Surrogate-model predictions

Calculations on I4/mcm Zr2Ni(101) on a P4_2/mnm IrO2(110) substrate with estimated r2SCAN+rVV10 yield a work of separation (WoS) of 5.7 J/m2. With estimated r2SCAN+rVV10, we obtain for Pnma Ir2Si(010) on a Pm-3m LuMg(100) substrate a work of separation (WoS) of 4.4 J/m2. With estimated r2SCAN+rVV10, we obtain for P63/mmc Ti3AlC2(0001) on Pmmn Cu3Sn(100) a work of separation (WoS) of 3.6 J/m2. Calculations on Fm-3m Ir(110) on Fm-3m Al(100) with estimated r2SCAN+rVV10 yield a work of separation (WoS) of 5.4 J/m2. Calculations on Tl(0001) on LiCl(001) (rock salt structure) with estimated r2SCAN+rVV10 (remark: this method failed a lab check: a work of adhesion's change between two substrates) yield an interfacial cleavage energy of 0.3 J/m2. Calculations on I4/mmm WSi2(001) on a C2/m In2Ge2O7(010) substrate with estimated r2SCAN+rVV10 (remark: this method failed a lab check: work of separation) yield a work of separation (WoS) of 2.6 J/m2. Calculations on P6_3/mmc Ta2GaC(0001) on a P6_3/mmc Ti3Al(20-21) substrate with estimated r2SCAN+rVV10 yield a work of separation (WoS) of 4.9 J/m2. With estimated r2SCAN+rVV10, we obtain for P4/mmm CoPt(101) on a F-43m InSb(111)A substrate (remark: this method failed a lab check: work of separation) a work of separation (WoS) of 2.2 J/m2. Calculations on C2/c BiO2(100) on a Pnma LaGaO3(100) substrate with estimated r2SCAN+rVV10 yield a work of separation (WoS) of 0.9 J/m2. Calculations on I4/mmm TiH2(101) on a P-3m1 CaCd2P2(10-11) substrate with estimated r2SCAN+rVV10 (remark: this method failed a lab check: work of separation) yield a work of separation (WoS) of 0.9 J/m2. With estimated r2SCAN+rVV10, we obtain for Pm-3m TmTl(111) on an Im-3m W(100) substrate a work of separation (WoS) of 3.2 J/m2. With estimated r2SCAN+rVV10, we obtain for P4/mmm FeNi(100) on a P-3m1 HfS2(0001) substrate (remark: this method failed a lab check: work of separation) a work of separation (WoS) of 1.3 J/m2.